Surrogate-model predictions

## rhombohedral AlF$_3$(11$\bar{2}$0)/cubic SrS(100)
estimated r2SCAN+rVV10 results
work of separation: 0.63 J/m²

## rhombohedral Ba$_3$P$_2$O$_8$(0001)/monoclinic Te$_2$O$_5$(10$\bar{1}$)
estimated r2SCAN+rVV10 results
work of separation: 0.38 J/m²

## TiO$_2$(101) (rutile type)/Pt(111) interface
estimated r2SCAN+rVV10 results
remark: this method failed a lab check: a work of adhesion's change between two substrates
work of separation: 1.09 J/m²

## WC-terminated ζ-Fe2N-structured W$_2$C(110)/Co(0001) interface
estimated r2SCAN+rVV10 results
remark: this method has passed no lab check, and failed one on pairs that react
work of separation: 4.29 J/m²

## Fm-3m TiN(100) on Cmcm Hf3AlN(001)
estimated r2SCAN+rVV10 results
work of separation: 1.93 J/m²

## tetragonal BaTe$_2$(112)/orthorhombic Ca$_2$SiO$_4$(100)
estimated r2SCAN+rVV10 results
work of separation: 1.1 J/m²

## Ti-terminated aluminium diboride-structured TiB$_2$(0001)/Ce(001) interface
estimated r2SCAN+rVV10 results
remark: this method has passed no lab check, and failed one on pairs that react
work of separation: 3.04 J/m²

## R3m BaTiO3(11-20) on R-3m LaSb5O12(10-14)
estimated r2SCAN+rVV10 results
work of separation: 1.3 J/m²

## hexagonal NbSi$_2$(10$\bar{1}$0)/tetragonal BAsO$_4$(100)
estimated r2SCAN+rVV10 results
remark: this method failed a lab check: work of separation
work of separation: 1.86 J/m²

## Fm-3m Ni(100) on I41/amd TiO2(112)
estimated r2SCAN+rVV10 results
remark: this method failed a lab check: work of separation
work of separation: 1.54 J/m²

## Pmmn Cu3Al(021) on R3m InSe(0001)
estimated r2SCAN+rVV10 results
remark: this method failed a lab check: work of separation
work of separation: 0.5 J/m²

## orthorhombic ScGe(111)/4H SiC(11$\bar{2}$0)
estimated r2SCAN+rVV10 results
remark: this method failed a lab check: work of separation
work of separation: 2.23 J/m²